Estimates, from a fitted model

Columns: ML-estimated lattice constant c [Å]; ML-estimated Young's modulus [GPa]; ML-estimated Debye temperature θ_D [K]; ML-estimated polycrystalline shear modulus [GPa]; ML-estimated energy of formation [eV/atom]
Cs2RbAlCl6 (space group R-3m) 15.80, 19, 159, 7.3, -2.23
hexagonal EuMgGe (space group P63/mmc) 7.12, 80, 269, 34.7, -0.69
tetragonal EuV0.56P0.44O4 (space group I41/amd) 6.12, 140, 410, 52, -3.12
tetragonal PbHf0.58Ti0.42Fe0.009O3 (space group P4mm) 5.45, 120, 297, 46.4, -2.63
hexagonal Sr4F6O (space group P63mc) 8.79, 90, 363, 36.4, -4.01
hexagonal BaIn9Co2 (space group P6/mmm) 3.830, 77, 210, 29.4, -0.19
tetragonal ErAuSb2 (space group P4/nmm) 10.08, 76, 192, 28.0, -0.68
tetragonal MoSi1.967B0.1 (space group I4/mmm) 10.70, 410, 757, 180, -0.44
tetragonal NaCa2LaTi4O12 (space group I4/mcm) 13.11, 230, 596, 94, -3.37
Pb0.7Bi0.3 (space group P63/mmc) 5.75, 29, 102, 10.4, -0.04
TlYTe2 (space group R-3m) 24.14, 50, 166, 19.7, -1.18
tetragonal Mg2HoSi2 (space group I4/mmm) 7.44, 120, 414, 48.1, -0.46
tetragonal ScSi2Cu2 (space group I4/mmm) 10.39, 170, 458, 67, -0.51
tetragonal SrNd2MgS5 (space group I4/mcm) 13.63, 90, 302, 35.9, -2.21
rhombohedral Sr3SiZnO6 (space group R-3c) 11.46, 140, 420, 53, -3.05
hexagonal Nd3InS7Ni (space group P63) 6.23, 78, 277, 29.8, -1.71
Mn2Cu(OF)2 (space group I4/mmm) 10.35, 100, 385, 39.1, -2.09
trigonal ScW2 (space group P-3m1) 6.74, 210, 316, 81, -0.04
tetragonal CsHSe (space group I4/mmm) 8.58, 17, 128, 6.8, -0.85
Si0.61Mo0.39B2 (space group P6/mmm) 7.06, 410, 864, 168, -0.21
hexagonal GeAu (space group P63/mmc) 6.08, 77, 180, 26.0, -0.01
Nb2P0.9As0.1C (space group P63/mmc) 12.04, 360, 583, 142, -0.86
tetragonal TlPRh5 (space group P4/mmm) 6.73, 180, 284, 68, -0.30
hexagonal K2.4Fe0.6As (space group P63/mmc) 16.81, 20, 181, 7.8, -0.40
tetragonal Ba3GeSe4 (space group P4/mmm) 10.19, 53, 205, 20.8, -1.78
tetragonal GdInS1.8Pd0.2 (space group I-42d) 11.55, 66, 229, 25.9, -1.47
tetragonal Li0.51Ag0.49AlSe2 (space group I-42d) 10.85, 51, 245, 18.7, -1.01
hexagonal B3Bi4Ir7 (space group P63/m) 5.49, 130, 192, 48.2, -0.01
Bi1.5Er0.5S2Se (space group R-3m) 26.31, 59, 199, 23.8, -0.81
trigonal Sn0.94Co0.06S2 (space group P-3m1) 7.76, 53, 233, 21.5, -0.51
Ca2Al3Au6 (space group R-3c) 9.35, 80, 194, 29.9, -0.64
tetragonal La3Si6As11 (space group P4bm) 7.31, 80, 291, 33.1, -0.60